Surrogate-model predictions

Si, complex formed by a vanadium interstitial defect and a lattice vacancy by ML-predicted DFT-HSE06 -> binding energy for Fermi energy at the conduction band edge (positive = bound) 2.85 eV
4H-SiC, nearest-neighbor pair of an extra, interstitial N atom and Ba at a Si site by ML-estimated HSE06 -> energy lowering upon pairing, Ba_Si(0) + N_i(0) → Ba_Si–N_i(0) 1.57 eV